Crystal	Method	Remark	Interface separation energy [J/m2]
Y (0001)/PbF2 (111) stack	ML-r2SCAN+rVV10	this method failed a lab check	2.67